Crystal, Symmetry, Functional, Vibrational free energy at 600 K [meV/atom]
orthorhombic calcium magnesium platinum oxide CaMgPtO4, "Pnma, no. 62", ML-r2SCAN, -31
Rb2RuTe3O12, R-3m, ML-r2SCAN, -55
monoclinic MnP2O7, "P21, no. 4", ML-r²SCAN+U, 18
monoclinic sodium strontium tantalum nitride Na2Sr2Ta3N7, "Cc, no. 9", ML-r2SCAN, -76
Bi2Se2O, R-3m, ML-r²SCAN+rVV10, -201
Na6PS5I, P21, ML-r2SCAN, -156
orthorhombic yttrium tantalum oxide YTa3O9, "Pnma, no. 62", ML-r2SCAN, -38
monoclinic NaLiGa2C2O4F6, "Pc, no. 7", ML-r2SCAN, -33